Source of all values: a machine-learned model estimating the named method's output, not calculations or measurements. Some random noise has been added.

Property: binding energy (positive if they attract) (between neutral defects); system: a fluorine interstitial defect neighboring a sulfur interstitial defect in m-hafnia; ML-predicted hybrid DFT (HSE06) value: 1.77 eV.
Within the ML-predicted hybrid DFT (HSE06) approximation, the E_b (neutral defects, isolated defects minus complex) for interstitial Cl next to interstitial Hf in hexagonal La2O3 (P-3m1) takes the value 4.04 eV.
As for the Fe–Zn complex (Fe_Ga–Znᵢ) in alpha-gallium nitride, the E_b for neutral pair from neutral constituents (isolated defects minus complex) with ML-predicted hybrid DFT (HSE06) comes out at 2.6 eV.
In the case of As on O's site next to interstitial Co in MgO (Fm-3m), the binding energy E_b (neutral pair from neutral constituents, positive = bound) from ML-predicted hybrid DFT (HSE06) is about 5.4 eV.
Checked the ML-predicted hybrid DFT (HSE06) E_bind for neutral defects (positive means attraction) for a vacancy of Ti next to La on Ti's site in rutile TiO2 (P42/mnm) and got about 1.5 eV.
This section concerns a defect pair of F incorporated on the Se sublattice and Cr incorporated on the Zn sublattice in SeZn, whose binding energy (positive if they attract) (between neutral defects) in ML-predicted hybrid DFT (HSE06) is 0.54 eV.
The short answer is that the ML-predicted hybrid DFT (HSE06) binding energy (positive if they attract) (between neutral defects) for Al-site Bi neighboring Sc in an interstitial position in rhombohedral LaAlO₃ (No. 167) is 1.1 eV.
For Fe in an interstitial position paired with Na in an interstitial position in zinc blende ZnSe (F4̄3m, cubic), the E_bind for neutral pair from neutral constituents (> 0 is attractive) at the ML-predicted hybrid DFT (HSE06) level of theory is about 1.0 eV.
For reference, the ML-predicted hybrid DFT (HSE06) association energy (neutral defects, > 0 is attractive) for the Na_i–V_O center in zircon-type ZrSiO4 is about 1.70 eV.
As for a Hf–Co defect pair (Hf_i–Co_Ti) in tetragonal SrTiO3 (I4/mcm), the binding energy for neutral defects (> 0 is attractive) with ML-predicted hybrid DFT (HSE06) comes out at about 6.9 eV.
With exchange and correlation described by ML-predicted hybrid DFT (HSE06), the E<sub>bind</sub> (neutral defects, energy released on pairing) for the arsenic-cobalt pair (As<sub>O</sub>–Co<sub>i</sub>) in A-lanthana is about 3.8 eV.
With exchange and correlation described by ML-predicted hybrid DFT (HSE06), the binding energy (positive if they attract) (between neutral defects) for the As–C complex (As_Mg–C_O) in MgO (Fm-3m) is 6.61 eV.
In ML-predicted hybrid DFT (HSE06), the binding energy (positive if they attract) (between neutral defects) associated with the arsenic–nitrogen complex (AsO–NO) in cubic Sc₂O₃ (Ia-3, #206) is 0.72 eV.
For the W_Zn–Ru_Zn pair in cubic ZnS, we find the ML-predicted hybrid DFT (HSE06) binding energy of the complex (neutral pair from neutral constituents, > 0 is attractive) to be 2.7 eV.
